Machine-learning estimates, not calculations

We ran ML-predicted DFT-HSE06 on a barium atom occupying a zinc lattice site paired with a silicon atom occupying a zinc lattice site in B4 OZn and found that its E<sub>b</sub> for (Ba<sub>Zn</sub>-Si<sub>Zn</sub>)<sup>+2</sup> from Ba<sub>Zn</sub><sup>0</sup> + Si<sub>Zn</sub><sup>+2</sup> (> 0 is attractive) is 0.23 eV.